Surrogate-model predictions

Cu₃Al(021) [Pmmn]/Pt₂Te₃(0001) [R-3m] interface by ML-predicted r2SCAN+rVV10 → work of separation 1.03 J/m²
CoGa(110) [Pm-3m]/LaVO₄(010) [P2₁/c] interface by ML-predicted r2SCAN+rVV10 (remark: this method failed a lab check: work of separation) → work of separation 0.66 J/m²
CoPt(100) [P4/mmm]/FePt(101) [P4/mmm] interface by ML-predicted r2SCAN+rVV10 → work of separation 3.89 J/m²
LiGaO₂(010)–TiAl(101) interface by ML-predicted r2SCAN+rVV10 (remark: this method failed a lab check: a work of adhesion's change between two substrates) → work of separation 2.32 J/m²
Hf₂S(0001) [P6₃/mmc]/AlNbO₄(110) [C2/m] interface by ML-predicted r2SCAN+rVV10 (remark: this method failed a lab check: work of separation) → work of separation 2.56 J/m²
P-3m1 TiSe2(0001) on Pnma IrGe(001) by ML-predicted r2SCAN+rVV10 → work of separation 0.78 J/m²
Au(100) [Fm-3m]/Pb(100) [Fm-3m] interface by ML-predicted r2SCAN+rVV10 → work of separation 1.8 J/m²
baddeleyite-structured ZrO₂(−111)–Ni(111) interface by ML-predicted r2SCAN+rVV10 (remark: this method failed a lab check: a work of adhesion's change between two substrates) → work of separation 1.47 J/m²
Nb₃B₄(001) [Immm]/Ca₂ZnN₂(001) [I4/mmm] interface by ML-predicted r2SCAN+rVV10 (remark: this method failed a lab check: work of separation) → work of separation 1.58 J/m²
YB₆(110) [Pm-3m]/GdScO₃(001) [Pnma] interface by ML-predicted r2SCAN+rVV10 (remark: this method failed a lab check: work of separation) → work of separation 2.46 J/m²
Ta₆S(10-1) [C2/c]/Ca₂Nb₂O₇(110) [Fd-3m] interface by ML-predicted r2SCAN+rVV10 (remark: this method failed a lab check: work of separation) → work of separation 1.42 J/m²
ZnWO₄(110) [P2/c]/Tl₂PtCl₆(111) [Fm-3m] interface by ML-predicted r2SCAN+rVV10 → work of separation 0.5 J/m²
Li₂ZrF₆(10-10) [P-31m]/AlGaN₂(010) [Pmc2₁] [wurtzite (10-10)] interface by ML-predicted r2SCAN+rVV10 → work of separation 1 J/m²
Ni₃N(10-11) [P6₃22]/PbTiO₃(100) [P4mm] interface by ML-predicted r2SCAN+rVV10 (remark: this method failed a lab check: work of separation) → work of separation 2.04 J/m²
PbTiO₃(100) [Pm-3m]/GeTe(100) [Fm-3m] interface by ML-predicted r2SCAN+rVV10 → work of separation 0.68 J/m²
MoTe₂(0001) [P6₃/mmc]/Pr₂O₂Te(101) [I4/mmm] interface by ML-predicted r2SCAN+rVV10 → work of separation 0.32 J/m²
LaCuOS(001) [P4/nmm]/SrMg₂Sb₂(0001) [P-3m1] interface by ML-predicted r2SCAN+rVV10 → work of separation 1.3 J/m²
LaTaO₄(100) [P2₁/c]/AlInP₂(100) [P-4m2] [zincblende (110)] interface by ML-predicted r2SCAN+rVV10 → work of separation 1.33 J/m²
P63/mmc Zn(0001) on P63/mmc Hf(10-10) by ML-predicted r2SCAN+rVV10 → work of separation 2.87 J/m²
Ta₂C(0001) [P-3m1]/LaScO₃(100) [Pnma] interface by ML-predicted r2SCAN+rVV10 (remark: this method failed a lab check: work of separation) → work of separation 2.09 J/m²
TiRu(110) [Pm-3m]/KAuO₂(011) [Pmmm] interface by ML-predicted r2SCAN+rVV10 (remark: this method failed a lab check: work of separation) → work of separation 4.12 J/m²
MoN(0001)–Sr(001) interface by ML-predicted r2SCAN+rVV10 (remark: this method has passed no lab check, and failed one on pairs that react) → work of separation 2.48 J/m²
TaAs(001) [I4₁md]/Rb₂TeCl₆(100) [Fm-3m] interface by ML-predicted r2SCAN+rVV10 (remark: this method failed a lab check: work of separation) → work of separation 0.5 J/m²
PtSe₂(0001) [P-3m1]/Ir(111) [Fm-3m] interface by ML-predicted r2SCAN+rVV10 → work of separation 1.66 J/m²